# A fitted model's guesses

| Compound | Method | Remark | Schottky barrier to the conduction band [eV] |
|---|---|---|---|
| nickel disilicide (110)/strontium nitride bromide (10-14) interface | ML-r²SCAN+rVV10 with HSE06 band edges | this method failed a lab check | 1.73 |
| Sb2Te(0001)/indium sulfide (001) interface | ML-r²SCAN+rVV10 with HSE06 band edges | this method failed a lab check | 0.21 |
| Pm-3m PrCd(110) on P4/nmm BiOI(001) | ML-r²SCAN+rVV10 with HSE06 band edges | this method failed a lab check; 4f levels left out | -0.58 |
| Pm-3m ScAl3(111) on P-3m1 Ba5Nb4O15(0001) | ML-r²SCAN+rVV10 with HSE06 band edges | this method failed a lab check | 0.36 |
| Pm-3m MgPd(110) on C2/m Ga4GeO8(20-1) | ML-r²SCAN+rVV10 with HSE06 band edges | this method failed a lab check | 0.06 |
| I41md NbAs(101) on C2/m BaBiO3(10-1) | ML-r²SCAN+rVV10 with HSE06 band edges | this method failed a lab check | -0.28 |
| discandium carbide (0001)/hexagonal molybdenum ditelluride (0001) interface | ML-r²SCAN+rVV10 with HSE06 band edges | this method failed a lab check | 0.38 |
| Nb2Se3(10-1)/praseodymium oxybromide (001) interface | ML-r²SCAN+rVV10 with HSE06 band edges | this method failed a lab check; 4f levels left out | 2.39 |
| titanium aluminum carbide 312 (0001)/hexagonal cadmium sulfide (10-10) interface | ML-r²SCAN+rVV10 with HSE06 band edges | this method failed a lab check | 0.12 |
| LaPb3(111)/bismuth stannate (110) interface | ML-r²SCAN+rVV10 with HSE06 band edges | this method failed a lab check | 0.57 |
| Pm-3n Mo3Ga(110) on P-4m2 InGaSb2(100) [zincblende (110)] | ML-r²SCAN+rVV10 with HSE06 band edges | this method failed a lab check | 0.00 |
| palladium(111)/lead chlorofluoride (001) interface, coincidence cell 2 | ML-r²SCAN+rVV10 with HSE06 band edges | this method failed a lab check | 1.32 |